Estimates, from a fitted model

Columns: ML-estimated band gap [electronvolts]; ML-estimated volume per atom [Å³/atom]; ML-estimated highest optical phonon frequency [cm⁻¹]; ML-estimated bulk modulus B [GPa]
Nd4SiO8, 5.31 14.4 852 139
BaLi2MnS4 (I-42m, No. 121), 1.67 21 430 43.2
CuAsO4, 2.53 12.6 960 46.0
Sr2ZnSe3, 2.80 27 219 46.9
Na0.3Ag0.7F, 3.50 14.4 323 56
Cd2In6GeTe8Se, 0.92 32 214 32.3
Cu1.6Zn0.4O, 1.99 12.7 601 108
CsLu7O11, 5.15 14.7 674 131
V2Cu3S8 (P-1, No. 2), 0.99 19.8 499 33.2
AsRbS2 (P1, No. 1), 2.36 29 399 14.2
K2P0.05Pd0.95Se2, 1.55 28 284 29.4
KTb1.97Mo0.03CuS4 (Cmcm, No. 63), 1.87 23 314 59
Ga1.67Cu0.33S2.6, 2.57 20 398 58
As0.65Tl0.35, 0.43 26 235 32.4
Mo0.89Bi0.11S2, 1.48 18.6 480 55
Co2.55Mg0.45As2O8, 3.25 11.8 917 104
TbSb2GaO8, 3.62 12.1 813 173
BaCoSeO, 1.27 21 536 56
ZnMn2O5, 1.58 10.5 674 134
Yb0.75Sm1.25MnNiO6, 1.52 11.0 650 173
EuAg2SnSe4 (Ama2, No. 40), 1.60 26 226 38.4
NaZnAsS4, 2.64 23 427 23.9
NaCr9PbO15, 2.37 10.5 715 185
LiNb0.08Ta0.92O3, 4.32 10.6 905 136
CdHN2, 2.83 12.5 3315 40.2
CoSbS16F6, 1.96 22 658 14.6
KNbZnO4, 4.44 16.2 863 52
Li0.15Ag1.85Se, 0.64 21 266 56
K2Ti3O8, 3.20 13.7 866 94
CaReO3, 1.12 11.6 754 176
LiEuSiS4, 1.99 22 550 43.0
YVMn2O8, 1.63 11.7 849 122